# Estimates from a network trained on simulations

compound	symmetry	case	theory	remark	result
amorphous SiO2/HfO2 gate stack with 75% Sr–25% La oxide dipole layer	-	-	ML-r2SCAN	a learned potential made the glass; this method failed a lab check; the HfO2 is largely crystalline	ΔVth -1.059 V
TiBaGeSi2O9	Ama2, No. 40	(110)-oriented surface	an ML model of the study of adsorption in HSE06 (starting from r2SCAN's structures)	-	OH adsorption energy (HSE06) 1.35 eV
amorphous Ge20Sb13Se67	-	-	ML-r2SCAN	a learned potential made the glass	ε(0) 11.5
Sr2NI (10-14) on a Ge (110) substrate	-	-	ML-r2SCAN+rVV10 with HSE06 band edges	-	valence band lineup (Sr2NI measured from Ge) -1.29 eV
amorphous Bi2O3-doped SrO (24.2 mol% Bi2O3)	-	-	ML-r2SCAN+rVV10	a learned potential made the glass	Young modulus 41.8 GPa
In (101)/MgSiN2 (100) stack	-	-	ML-r2SCAN+rVV10 with HSE06 band edges	-	n-type barrier height 3.08 eV
amorphous HfSiO4–Y interface, with 2 interfacial O atoms per nm²	-	-	ML-r2SCAN	a learned potential made the glass	unrelaxed work of adhesion 3.34 J/m^2
Lu3BiB4O12	R3, No. 146	(20-25)-oriented surface	ML-r2SCAN	-	surface energy σ 1.03 J/m^2
amorphous Al2O3–Sc3Zr interface	-	-	ML-r2SCAN	a learned potential made the glass	unrelaxed work of adhesion 4.43 J/m^2
PdTeCl2	P-1, No. 2	(001)-oriented surface	ML-r2SCAN+rVV10	-	VBM depth below vacuum 7.00 eV
Cu4Ga6In2Sr3O19	P-1, No. 2	-	ML-r2SCAN	without LO-TO splitting	highest Γ-point phonon frequency 741 1/cm
AlNpO4	Cmmm	-	ML-PBE0	-	predicted band gap 3.54 eV
Bi56Zr44 metallic glass	-	-	ML-r2SCAN+rVV10	a learned potential made the glass	Young modulus 52.6 GPa
interface of CaTiO3 with LaxBi1−xScO3 (x = 0.5), (001) orientation, at the in-plane lattice constant of KTaO3	-	-	an ML model of a dielectric-dependent hybrid + SOC	this method failed a lab check	valence band lineup (CaTiO3 measured from La0.5Bi0.5ScO3) -0.77 eV
As2O5Se	Pc, No. 7	-	ML-HSE06	-	predicted band gap 4.12 eV
a-Te0.68Si0.32O2	-	-	ML-r2SCAN	a learned potential made the glass	ε(0) 14.3